Properties predicted by machine learning for real and hypothetical materials (not simulated directly)

Calculations on cubic ZrO2 (110) covered by cubic Nb3Ge (110) with ML-r²SCAN+rVV10 (remark: this method failed a lab check) yield a work of interfacial separation of 2.6 J/m². With ML-r²SCAN+rVV10, we obtain for orthorhombic MoP2 (111) covered by monoclinic TiO (201) (remark: this method failed a lab check) a work of interfacial separation of 2.8 J/m². With ML-r²SCAN+rVV10, we obtain for orthorhombic NiSi (011) covered by cubic V (100) (remark: this method failed a lab check) a work of interfacial separation of 4.4 J/m². With ML-r²SCAN+rVV10, we obtain for P63/mmc CuAlO2(11-20) on Imma BaAg2(011), fit 2 (remark: this method failed a lab check) a work of interfacial separation of 1.2 J/m². Calculations on cubic TaN (100) covered by rhombohedral Ni3S2 (10-11) with ML-r²SCAN+rVV10 (remark: this method failed a lab check) yield a work of interfacial separation of 1.8 J/m². With ML-r²SCAN+rVV10, we obtain for hexagonal CdSe (11-20) covered by tetragonal IrO2 (101) (remark: this method failed a lab check) a work of interfacial separation of 0.9 J/m². With ML-r²SCAN+rVV10, we obtain for monoclinic HfS3 (001) covered by hexagonal MnTe (11-20), coincidence cell 2 (remark: this method failed a lab check) a work of interfacial separation of 0.2 J/m². Calculations on P2/c ScNbO4(010) on Pna21 CdP2(010), fit 2 with ML-r²SCAN+rVV10 (remark: this method failed a lab check) yield a work of interfacial separation of 0.6 J/m². Calculations on tetragonal BaTiO3 (110) covered by cubic NaBr (100) with ML-r²SCAN+rVV10 (remark: this method failed a lab check) yield a work of interfacial separation of 0.6 J/m². With ML-r²SCAN+rVV10, we obtain for orthorhombic Cs2S (100) covered by cubic CaO (100) (remark: this method failed a lab check) a work of interfacial separation of 0.2 J/m². Calculations on tetragonal WO3 (001) covered by TaN (10-10) [P-6m2] with ML-r²SCAN+rVV10 (remark: this method failed a lab check) yield a work of interfacial separation of 0.5 J/m². With ML-r²SCAN+rVV10, we obtain for cubic Nb3Al2C (100) covered by TiSi2 (111) [Fddd] (remark: this method failed a lab check) a work of interfacial separation of 3.4 J/m². With ML-r²SCAN+rVV10, we obtain for orthorhombic Cu3Al (001) covered by orthorhombic Ba3GeO (010) (remark: this method failed a lab check) a work of interfacial separation of 1.4 J/m². Calculations on orthorhombic GeF2 (011) covered by cubic KCl (100), coincidence cell 2 with ML-r²SCAN+rVV10 (remark: this method failed a lab check) yield a work of interfacial separation of 0.3 J/m². Calculations on hexagonal WSe2 (0001) covered by hexagonal Pd2Si (0001) with ML-r²SCAN+rVV10 (remark: this method failed a lab check) yield a work of interfacial separation of 0.8 J/m². With ML-r²SCAN+rVV10, we obtain for tetragonal Mo2N (001) covered by cubic ZrRu (110) (remark: this method failed a lab check) a work of interfacial separation of 3.8 J/m². With ML-r²SCAN+rVV10, we obtain for orthorhombic CaZrO3 (010) covered by tetragonal Sr2Nb5O9 (001) (remark: this method failed a lab check) a work of interfacial separation of 2.6 J/m². With ML-r²SCAN+rVV10, we obtain for I4/mmm Ca4P2O(001) on Pm-3m RbCaF3(100) (remark: this method failed a lab check) a work of interfacial separation of 1.0 J/m². With ML-r²SCAN+rVV10, we obtain for cubic ScNiBi (110) covered by orthorhombic Y3GaO6 (110) (remark: this method failed a lab check) a work of interfacial separation of 1.4 J/m². Calculations on cubic RuSe2 (100) covered by orthorhombic NiB (111) with ML-r²SCAN+rVV10 (remark: this method failed a lab check) yield a work of interfacial separation of 1.7 J/m². Calculations on cubic PbS (110) covered by orthorhombic RuSb2 (010) with ML-r²SCAN+rVV10 (remark: this method failed a lab check) yield a work of interfacial separation of 0.8 J/m². Calculations on I4/mmm WSi2(001) on P63/mmc Cr2AlC(0001) with ML-r²SCAN+rVV10 (remark: this method failed a lab check) yield a work of interfacial separation of 5.2 J/m². With ML-r²SCAN+rVV10, we obtain for orthorhombic SrBi2Ta2O9 (100) covered by cubic ZrC (100) (remark: this method failed a lab check) a work of interfacial separation of 1.6 J/m². Calculations on tetragonal LaSF (001) covered by cubic LaTe (100) with ML-r²SCAN+rVV10 (remark: this method failed a lab check) yield a work of interfacial separation of 0.9 J/m².